Q: What does ML-r²SCAN+U give for Hf3Ti3Mn2Zn2O16 (space group R3m)?
A: The predicted E_gap is 2.22 eV.

Task: estimate the ML-r²SCAN+rVV10 result for monoclinic NaIn2AgS4 (space group P21/m).
Answer: predicted E_gap 1.13 eV

Task: estimate the ML-r²SCAN result for monoclinic RbC3O3 (space group C2/m).
Answer: predicted E_gap 1.06 eV

Task: estimate the ML-rev-vdW-DF2 result for orthorhombic ordered SnTe0.5S0.5 (space group Pmc21).
Answer: predicted E_gap 0.34 eV